Formula & Symmetry & System & Theory & Remark & Result \\
\hline
Ca2V3O8 & C2/m & - & ML-HSE06 & - & estimated band gap 2.47 eV \\
BaNb$_{2}$O$_{6}$ & No. 62 & paired Ba-on-Nb and Nb-on-Ba antisites, charge: 0 & ML-r2SCAN & - & energy to exchange two nearby atoms 5.56 eV \\
LaPd$_{3}$/GaN (000$\bar{1}$) interface & - & - & ML-r2SCAN & - & interface energy 1.16 J/m² \\
Ag (110) contact to ML Bi$_{2}$Se$_{3}$ & - & - & ML-r²SCAN+rVV10 & - & unrelaxed work of separation 0.84 J/m² \\
Si–a-B$_{0.5}$Si$_{0.5}$O$_{0.7}$N$_{0.7}$ interface & - & - & ML-r²SCAN with hybrid band edges & a learned potential made the glass; this method failed a lab check & electron barrier 2.93 eV \\
AsGa$_{6}$InP$_{2}$Sb$_{4}$ & No. 119 & Sb monovacancy & ML-r²SCAN+rVV10 with HSE06 band edges & further charges may be stable & transition level above valence band (+1/0) 0.26 eV \\
K$_{2}$SnSrTe$_{4}$(001) & No. 121 & from the bulk band edges & ML-HSE06 & - & ionization energy 4.48 eV \\
Bi$_{2}$Tl(10$\bar{1}$1) & No. 191 & - & ML-r²SCAN+rVV10 & - & work function 3.93 eV \\
IrLaRu$_{3}$Sb$_{12}$ & No. 148 & temperature: 300 & ML-r2SCAN & - & mean lattice thermal conductivity with one isotope of each element at 300 K by the Boltzmann equation in r2SCAN 2.02 W/(m K) \\
Bi$_{5}$Ge$_{2}$(110) & No. 67 & - & ML-r2SCAN & - & surface energy 0.28 J/m2 \\
AlRhTi$_{2}$ & No. 123 & - & ML-r2SCAN & - & bulk modulus 152 GPa \\
CrKO$_{4}$Rb & No. 11 & - & ML-r2SCAN & - & estimated band gap 3.48 eV \\
Al(111) on B-ended YB2(0001) (aluminium diboride structure) & - & - & ML-r²SCAN+rVV10 & this method failed a lab check & work of separation 3.83 J/m² \\
CO$_{7}$Ta$_{2}$ & No. 14 & - & ML-r²SCAN+rVV10 & - & estimated band gap 3.23 eV \\
Co2Si-type Ni$_{2}$Si (101) with a Zn (0001) overlayer & - & - & ML-r²SCAN+rVV10 & this method failed a lab check & work of separation 2.37 J/m² \\
amorphous Sn87B7Al6 oxide & - & - & ML-r²SCAN+rVV10 & a learned potential made the glass & density 6.24 g/cm³ \\
Na$_{2}$O & No. 136 & - & ML-r2SCAN & - & shear modulus 17.5 GPa \\
Ga2SiTe5 & R-3 & - & ML-r²SCAN+rVV10 & - & hole mass 0.81 m_e \\
ZrPtGe (100) (Pnma)/YBr$_{3}$ (10$\bar{1}$1) (P6$_{3}$/m) junction & - & - & ML-r²SCAN+rVV10 & this method failed a lab check & work of separation 1.12 J/m² \\
CaLa$_{2}$Ni$_{2}$(101) & No. 127 & - & ML-r2SCAN & - & surface energy 0.80 J/m2 \\
CaK$_{2}$SeTe & No. 156 & - & ML-r²SCAN+rVV10 & - & mean electron mass 0.38 m_e \\
LuCr on amorphous HfO2 & - & - & ML-r2SCAN & a learned potential made the glass & unrelaxed work of separation 3.73 J/m² \\
Na2RhPb & P63/mmc & (10-11) surface & ML-r2SCAN & - & work function 2.68 eV \\
Mg6In12Si2Ir3Rh3W & I4/mmm & - & ML-r2SCAN & - & shear modulus 48.1 GPa \\
Ca2LaIr9 & R-3m & (10-14) surface & ML-r2SCAN & - & surface energy 1.92 J/m2 \\
H$_{4}$In$_{2}$Se & No. 166 & - & ML-r2SCAN & - & estimated band gap 1.70 eV \\
BaBi$_{2}$Ru$_{2}$ & No. 139 & - & ML-r2SCAN & - & energy of formation -0.16 eV/atom \\
Y$_{5}$Si$_{3}$/GaN (000$\bar{1}$) interface & - & - & ML-r²SCAN with HSE06 band edges & this method failed a lab check & electron barrier 0.75 eV \\
Ca2ZrO4 & Pbca & at 300 K & ML-r2SCAN & - & isotopically pure lattice thermal conductivity 5.2 W/(m K) \\
HgPt2O3·2H2O & P21/c & - & ML-r²SCAN+rVV10 & - & mean electron mass 0.83 m_e \\
BaCaF$_{4}$ & No. 65 & - & ML-r2SCAN & - & static permittivity 8.4 \\
Ba$_{15}$Mg$_{15}$Sn$_{2}$Te$_{32}$ & No. 6 & Mg monovacancy, Δμ at the growth limit of lowest defect ΔH$_{f}$ & ML-r²SCAN+rVV10 with HSE06 band edges & further charges may be stable & formation energy with Fermi level in mid gap 0.21 eV \\